Al1 Cu2 Pd5 (space group Cmmm) by ML-r²SCAN => plasma energy ħω_p (r2SCAN) 4.86 eV
Co3 Ir1 Sc4 (space group P1) by ML-r2SCAN, from the Fermi surface => average plasma frequency ω_p 2.25 eV
Ca4 Fe15 Pd16 Rh5 (space group P4/mmm) by ML-r²SCAN => free-carrier plasma frequency 3.74 eV
Ag5 Al7 Ba1 (space group Imm2) by ML-r²SCAN => free-carrier plasma frequency 4.43 eV
Cu3 In2 Pt3 (space group Immm) by ML-r²SCAN => free-carrier plasma frequency 5.83 eV
Rh4Pt2AgGa (space group P4/mmm) by ML-r²SCAN => free-carrier plasma frequency 4.70 eV
In2 Mg1 O18 Pd9 (space group Cmmm) by ML-r²SCAN => free-carrier plasma frequency 1.40 eV
Fe3 Sb1 (space group P6₃/mmc) by ML-r²SCAN => free-carrier plasma frequency 4.63 eV
Ni2 Sn2 Ti1 (space group Pmmn) by ML-r²SCAN => free-carrier plasma frequency 3.14 eV
Ag2 Ba3 Zn9 (space group Immm) by ML-r²SCAN => free-carrier plasma frequency 3.57 eV
Cu1 O4 Tl1 Zn2 (space group I4̄2m) by ML-r²SCAN => free-carrier plasma frequency 0.55 eV
Ir3 Pt2 V3 (space group Immm) by ML-r²SCAN => free-carrier plasma frequency 4.09 eV